Surrogate-model predictions for possibly hypothetical materials (not simulated directly)

ML-DFT (r2SCAN) run on La2Mn3Ga6Si4Pt2 in Pmmm, no. 47 (remark: probably metallic, and in good metals electrons carry most of the heat) finished: κph,min = 0.86 W/m·K
ML-r²SCAN+rVV10 run on GeSc5Se6 in C2/m, no. 12 finished: imaginary part of the interband dielectric function at 0.5 eV = 16.1
ML-r²SCAN+rVV10 run on amorphous ITZO (Zn:Sn:In = 55:39:6) (remark: a learned potential made the glass) finished: mean nearest-neighbour bond distance = 2.040 Å
ML-DFT (r2SCAN) run on Zr3MnRh2 in P4/mmm, no. 123 finished: optical reflectivity R at 633 nm = 56.6 %